ML estimates for known or invented materials:

monolayer PdS2 on ZrN(100) / ML-r²SCAN+rVV10 / unrelaxed work of adhesion: 2.77 J/m²
LiSc₃TaBi₂ClO₁₀ (space group I4̄m2, tetragonal) / ML-r2SCAN / Tr(κL)/3 of the isotopically pure material at room temperature (BTE, r2SCAN functional): 3.4 W m⁻¹ K⁻¹
HYRh₄Ge₄ (space group P4/mmm, tetragonal) / ML-r2SCAN / G: 58 GPa
Tl in Cu at 500 K / ML-r2SCAN / grain boundary segregation free energy: -0.75 eV